Q: What does ML-DD-RSH-CAM give for a missing As atom (VAs) in orthorhombic As$_3$CsSi$_3$ [Pbam] (remark: further charges may be stable)?
A: The (0/-) charge transition level above the VBM is 1.1 eV.

Q: What does ML-r2SCAN+rVV10 give for monolayer BiOI on Rh(110)?
A: The work of separation without relaxation is 1.1 J m⁻².

Task: estimate the ML-HSE06 hybrid DFT result for monoclinic CsPuSnTe$_3$ [P2$_1$/m].
Answer: estimated E$_{gap}$ 1.2 eV

Task: estimate the ML-r2SCAN on a learned potential's paths result for vacancy-mediated Bi self-diffusion in rhombohedral Bi$_3$LaMg$_3$ [R$\bar{3}$] (path: the easiest).
Answer: activation energy for migration 1.4 eV

Q: What does an ML model of a learned potential give for amorphous SiAlO$_x$N$_y$ (Si:Al = 92:8, O:N = 81:19)?
A: The ρ is 2.4 g/cc.

Q: What does ML-r2SCAN meta-GGA give for monoclinic Mg$_{16}$O$_{30}$Sb$_3$Sc$_3$ [P2$_1$/c]?
A: The G-modulus is 82 GPa.

Q: What does ML-r2SCAN+rVV10 give for monoclinic AgAlCd$_2$S$_2$Se$_2$ [Cc]?
A: The bulk elastic modulus is 59 GPa.

Task: estimate the ML-r2SCAN+rVV10 result for triclinic In$_2$NiSe$_4$ [P1].
Answer: G-modulus 16 GPa